Estimates from a network trained on simulations for known or invented materials:

[ML-HSE06 + spin-orbit coupling] Al0.8125Ga0.1875As0.25Sb0.75/In0.25Ga0.75As0.4375Sb0.5625 on GaAs(001) (remark: this method failed a lab check): electron barrier from the first layer into the second = 0.0 eV
[ML-r²SCAN+rVV10] Co(0001)/fluorite-structured SrF2(110) (remark: this method failed a lab check): work of separation = 0.5 J/m²
[ML-r²SCAN] Nb2TlRbO7 [Imma, no. 74]: mean electron effective mass = 0.6 electron masses
[ML-r²SCAN] amorphous Al2O3 with a Ru3Bi metal gate (remark: a learned potential made the glass; this method failed a lab check): effective work function = 4.3 eV
[ML-r²SCAN] Y8CN3S3 [P4mm, no. 99]: shear modulus = 78 GPa
[ML-r²SCAN] amorphous Si55Mg24K21 oxide (remark: a learned potential made the glass): static dielectric constant = 6.1
[ML-r²SCAN, quasi-harmonic to first order] NiYGe4 [F-43m, no. 216]: mean linear thermal expansion at 300 K by r2SCAN = 16 10⁻⁶/K
[ML-r²SCAN] Au8Pd2NiCuHf4 [C2/m, no. 12]: bulk modulus = 174 GPa
[ML-r²SCAN] YRuPtGe2 [I-4m2], (116) surface: surface energy = 1.3 J/m²
[ML-r²SCAN+U] Cr2AlFeO6 [R3, no. 146]: mean electron effective mass = 14 electron masses
[ML-r²SCAN+U+rVV10] LiLa3Pu2ZnCl9 [P21/c]: predicted band gap = 0.1 eV
[ML-r²SCAN] Si24Ag12Ru3Rh [R-3m, no. 166]: plasma frequency = 3.2 eV
[ML-r²SCAN] RhKS5 [Ibam, no. 72], (010) face, from the bulk band edges: ionization potential = 4.9 eV
[ML-HSE] VTi2Sr3O9 [C2/m, no. 12], (100) face, from the bulk band edges: ionization potential = 6.3 eV
[ML-r²SCAN] Pb2CaLi6O6 [R-3, no. 148]: formation energy = -1.9 eV per atom
[ML-r²SCAN] Al3Zr5C2 [P21/m, no. 11], (10-1) face: work function = 3.7 eV
[ML-DD-RSH-CAM] TiGeTe6 [C2/m, no. 12], Se incorporated on the Te sublattice (Se_Te) (remark: further charges may be stable): transition level above valence band (+1/0) = 0.0 eV
[ML-r²SCAN and PBEsol+U] Ga2BAsS2 [P3m1, no. 156]: electronic permittivity = 7.8
[ML-r²SCAN+rVV10] titanium disulfide (TiS2) [R-3m, no. 166] (remark: without LO-TO splitting): highest zone-center phonon frequency = 375 cm⁻¹
[ML-r²SCAN] MnVCaP2 [I-4m2, no. 119], (001) face: work function = 1.8 eV
[ML-DD-RSH-CAM] Zr3N4 [P63/m], N vacancy (remark: further charges may be stable): transition level above valence band (+1/0) = 2.4 eV
[ML-r²SCAN] lithium nickel borate (LiNiBO3) [P-6, no. 174] (remark: without LO-TO splitting): highest zone-center phonon frequency = 1314 cm⁻¹
[ML-r²SCAN+U] CuFe4Mn2Sr7O18 [P-1, no. 2]: hole mass = 1.5 m_e
[ML-r²SCAN+rVV10 with HSE06 band edges] P63/mmc Mg(10-11) on P42/mnm SnO2(100) (remark: this method failed a lab check): electron barrier = -0.7 eV